Estimated by a model fitted to DFT

- tetragonal HfH2(112) covered by trigonal Ti3O(10-10): ML-estimated r2SCAN+rVV10 W_sep 2.98 J/m^2
- cubic PbSe(110) covered by orthorhombic MgB7(011): ML-estimated r2SCAN+rVV10 W_sep 1.4 J/m^2
- Im-3m Cs(111) on P-31c Ti6O(0001): ML-estimated r2SCAN+rVV10 W_sep 0.85 J/m^2
- L12 NbRh3(111) covered by ε-Ni3N(0001): ML-estimated r2SCAN+rVV10 W_sep 5.06 J/m^2
- P21/m ZrSe3(101) on Cmc21 Bi2SiO5(100): ML-estimated r2SCAN+rVV10 W_sep 0.59 J/m^2
- Al2SiO5(001) (andalusite structure)/Cu(111) interface: ML-estimated r2SCAN+rVV10 (remark: this method failed a lab check: a work of adhesion's change between two substrates) W_sep 0.79 J/m^2
- hexagonal BaAgP(0001) covered by rhombohedral MoB2(10-14): ML-estimated r2SCAN+rVV10 (remark: this method failed a lab check: work of separation) W_sep 1.12 J/m^2
- NaCl-type HgPo(100) covered by TaN(10-10) [P-6m2]: ML-estimated r2SCAN+rVV10 W_sep 0.67 J/m^2
- B2 PrHg(110) covered by tetragonal Nb3B2(100): ML-estimated r2SCAN+rVV10 W_sep 2.61 J/m^2
- monoclinic Cu6Sn5(001) covered by orthorhombic Pd3B(001): ML-estimated r2SCAN+rVV10 W_sep 2.76 J/m^2
- tetragonal La2O2Te(101) covered by tetragonal CdAs2(100): ML-estimated r2SCAN+rVV10 W_sep 0.61 J/m^2
- orthorhombic AgCu2PS4(010) covered by trigonal Ag2F(01-11): ML-estimated r2SCAN+rVV10 (remark: this method failed a lab check: work of separation) W_sep 0.74 J/m^2